# Neural-network predictions for possibly hypothetical materials

Al$_{3}$ZnHg$_{2}$Te$_{3}$As$_{3}$ [R3m] | ML-HSE06 hybrid DFT | estimated electronic band gap 1.12 eV
Os(0001)/MnP-structured PtSi(011) interface | ML-r2SCAN+rVV10 (remark: this method failed a lab check) | W$_{sep}$ 3.50 J m⁻²